{"formula": "SmRhIr3", "sg": "Cmmm", "xc": "ML-r2SCAN meta-GGA", "R(450 nm) [%]": 62.1}
{"formula": "Ag2In2Se3S", "sg": "C2", "xc": "ML-r2SCAN shifted to the HSE06 gap", "direct absorption onset at α = 1 μm⁻¹ [eV]": 1.19}
{"formula": "Gd4Po3S4", "sg": "C2/m", "xc": "ML-r2SCAN + SOC", "magnitude of the conduction-band spin splitting [meV]": 0.0}
{"formula": "ErLaMg2Ni", "sg": "P4/mmm", "xc": "ML-r2SCAN meta-GGA", "lowest principal unscreened plasma frequency [eV]": 3.32}